We used a machine-learned model to estimate what the named method would give for every value below; these are not calculations or measurements. Some random noise has been added.

For the neutral-pair binding energy for the Ta-on-Si substitution adjacent to Re on the Si sublattice in HfSiO4, the ML-predicted HSE06 value is about 4.7 eV.
For fluorite CaF2 with one W atom in place of a host Ca atom sitting right next to a single La atom replacing Ca, we find the ML-predicted HSE06 defect-pair binding energy (all species neutral, positive for attraction) to be about 0.39 eV.
According to ML-predicted HSE06, the binding energy (separated minus paired, all defects neutral) for the Ba_Hf substitutional defect as a nearest neighbour of an extra Au atom between lattice sites in monoclinic HfO2 equals 2.04 eV.
We report the ML-predicted HSE06 binding energy (energy released when two neutral defects form a neutral pair) for bixbyite Sc2O3 containing a single Ag interstitial and interstitial Li as nearest neighbours as about 0.24 eV.
